Properties predicted by machine learning for possibly hypothetical materials (not calculations):

Crystal	Space group	Case	Functional	Remark	Result
magnesium titanate (MgTiO3)	R-3	(11-20) surface plane	ML-DFT (r2SCAN)	-	r2SCAN-calculated chlorine adsorption energy ΔE_Cl 0.10 eV
bilayer TiGeTe	-	-	ML-r2SCAN+rVV10	this method failed a lab check	work of separation W_sep 0.462 J/m2
(110) MgNiSi2 surface	Pmc2_1	-	ML-RPBE	-	RPBE-calculated nitrogen adsorption energy ΔE_N* -0.43 eV
(21-31) CdK4AsP surface	R3m	-	ML-DFT (r2SCAN)	-	E_surf 0.24 J/m2
CuK2AsSe2S2	Fddd	vacancy-mediated As self-diffusion, ion charge: 1, path: the easiest	ML-r2SCAN on a learned potential's paths	-	migration energy 0.86 eV
(010) Ac4N7 surface	P-1	-	ML-DFT (r2SCAN)	-	r2SCAN-calculated oxygen adsorption energy ΔE_O -1.13 eV
(100) CuK2SiS4 surface	C2/c	-	ML-DFT (r2SCAN)	-	IP 4.21 eV
URbO3F	P2_1/m	-	ML-DFT (r2SCAN)	-	K0 39.9 GPa
Ge9Sn13Si5Te73 glass	-	-	ML-r2SCAN+rVV10	a learned potential made the glass	mass density (ρ) 5.57 g/cm3
Ca2SiSe4	Pnma	I on Se's site	ML-hybrid DFT (HSE06)	further charges may be stable	(1+/0) level relative to the valence band maximum 2.37 eV
glassy Fe67B28Ni5	-	-	ML-DFT (r2SCAN)	a learned potential made the glass	mass density (ρ) 7.27 g/cm3
Mn2CaAs2	I4/mmm	-	ML-hybrid DFT (HSE06)	-	estimated energy band gap 0.97 eV